Ca4Sc8Sn2N7 [Cmcm] by ML-r²SCAN+rVV10 => K 98 GPa